ML-r2SCAN meta-GGA gives orthorhombic Si3Al (Pnma, #62) an ε_2 at 1.5 eV excluding the intraband (Drude) term of 8.7.